amorphous Bi74Te26 was studied in ML-r²SCAN with HSE06's shift (remark: a learned potential made the glass; this method failed a lab check), where its estimated Tauc optical gap equals 0.66 eV.
amorphous Zr55N17Si17Hf11 oxide was studied in ML-r²SCAN with HSE06's shift (remark: a learned potential made the glass; this method failed a lab check), where its estimated Tauc optical gap equals 4.51 eV.
Within ML-r²SCAN with HSE06's shift, Ta$_{22}$Te$_{35}$Se$_{43}$ glass (at.%) (remark: a learned potential made the glass; this method failed a lab check) is found to have an estimated Tauc optical gap of 1.23 eV.
Within ML-r²SCAN with HSE06's shift, amorphous Al56Bi33Co11 oxide (remark: a learned potential made the glass; this method failed a lab check) is found to have an estimated Tauc optical gap of 3.81 eV.
(SiO$_2$)$_{0.851}$(P$_2$O$_5$)$_{0.092}$(Al$_2$O$_3$)$_{0.057}$ glass was studied in ML-r²SCAN with HSE06's shift (remark: a learned potential made the glass; this method failed a lab check), where its estimated Tauc optical gap equals 7.60 eV.
SiO$_2$–ZrO$_2$–TeO$_2$ glass (74 mol% SiO$_2$, 19 mol% ZrO$_2$, 7 mol% TeO$_2$) was studied in ML-r²SCAN with HSE06's shift (remark: a learned potential made the glass; this method failed a lab check), where its estimated Tauc optical gap equals 5.45 eV.
Within ML-r²SCAN with HSE06's shift, Si$_{0.66}$Hf$_{0.29}$Ta$_{0.05}$O$_{0.55}$N$_{0.98}$ glass (remark: a learned potential made the glass; this method failed a lab check) is found to have an estimated Tauc optical gap of 3.73 eV.
Within ML-r²SCAN with HSE06's shift, amorphous Al76Si24 oxynitride with 39% N (remark: a learned potential made the glass; this method failed a lab check) is found to have an estimated Tauc optical gap of 4.82 eV.
Within ML-r²SCAN with HSE06's shift, (In$_2$O$_3$)$_{0.635}$(Al$_2$O$_3$)$_{0.221}$(Ga$_2$O$_3$)$_{0.067}$(SiO$_2$)$_{0.077}$ glass (remark: a learned potential made the glass; this method failed a lab check) is found to have an estimated Tauc optical gap of 2.64 eV.
amorphous P73Zr27 oxide was studied in ML-r²SCAN with HSE06's shift (remark: a learned potential made the glass; this method failed a lab check), where its estimated Tauc optical gap equals 5.89 eV.
Within ML-r²SCAN with HSE06's shift, amorphous Te54Mo35Al11 oxide (remark: a learned potential made the glass; this method failed a lab check) is found to have an estimated Tauc optical gap of 3.60 eV.
Within ML-r²SCAN with HSE06's shift, (SnO$_2$)$_{0.36}$(ZnO)$_{0.36}$(TeO$_2$)$_{0.23}$(WO$_3$)$_{0.05}$ glass (remark: a learned potential made the glass; this method failed a lab check) is found to have an estimated Tauc optical gap of 3.17 eV.
Within ML-r²SCAN with HSE06's shift, amorphous As35Sb42Se23 (remark: a learned potential made the glass; this method failed a lab check) is found to have an estimated Tauc optical gap of 0.48 eV.
Within ML-r²SCAN with HSE06's shift, (ZnO)$_{0.837}$(La$_2$O$_3$)$_{0.163}$ glass (remark: a learned potential made the glass; this method failed a lab check) is found to have an estimated Tauc optical gap of 3.12 eV.
Within ML-r²SCAN with HSE06's shift, amorphous Ga4Te57Se39 (remark: a learned potential made the glass; this method failed a lab check) is found to have an estimated Tauc optical gap of 0.65 eV.
Within ML-r²SCAN with HSE06's shift, Hf$_{33}$Ge$_{41}$Se$_{26}$ glass (at.%) (remark: a learned potential made the glass; this method failed a lab check) is found to have an estimated Tauc optical gap of 1.80 eV.